We used a machine-learned model to estimate what the named method would give for every value below; these are not calculations or measurements. Some random noise has been added.

Note that the ML-HSE06 defect-pair binding energy (all species neutral, positive for attraction) for Sr occupying one Ge site and Zr at a site normally held by Si on neighbouring sites in SiGe, ordered as zinc blende (the real alloy is random) is about 2.5 eV.
Here the overall binding energy for a single S2P2V defect in Ge (Fd-3m) (remark: all defects neutral) is given by ML-HSE06 as 7.4 eV.
Using ML-HSE06, we find that the stepwise interstitial binding energy for the complex formed when a single Al interstitial joins a vacancy decorated with one Ga on adjacent substitutional sites in Ge (Fd-3m) (remark: all defects neutral) is 5.0 eV.
We report the ML-HSE06 pair stabilization energy (energy saved by combining two neutral defects into a neutral complex) for Ga at a site normally held by Ge in the first coordination shell of a single Ni interstitial in SiGe (F-43m) as 1.3 eV.
Turning to substitutional Sn paired with one Mn atom in place of a host Ge atom at nearest-neighbour distance in germanium (remark: all defects neutral), the ML-HSE06 defect-pair binding energy amounts to 0.3 eV.
Going by ML-HSE06, the neutral-pair binding energy for Cr on a host lattice site immediately neighbouring interstitial N in Si should be 2.4 eV.
For the neutral-pair binding energy (positive when the pair is more stable than its separate neutral parts) for an interstitial S atom and substitutional W on the Si site in adjacent positions in the SiGe (F-43m) lattice, the ML-HSE06 value is about 1.5 eV.
For reference, the ML-HSE06 defect binding energy (pair and separate parts all uncharged, positive means bound) for the first-neighbour pair formed by Mn occupying one Si site and W substituting for Si in SiGe, ordered as zinc blende (the real alloy is random) is about 0.7 eV.
The stepwise interstitial binding energy for the complex formed when interstitial Hf joins a dopant-vacancy complex of composition Al4V in silicon (remark: all defects neutral), according to ML-HSE06, is 1.69 eV.
